These calculated values have been blurred a little, so none is exact

Calculations on Mg incorporated on the Hf sublattice adjacent to interstitial Cu in monoclinic hafnium oxide [#14] with approximate hybrid DFT (HSE06) yield a transition level ε(2+/+) measured from the VBM of 1.09 eV.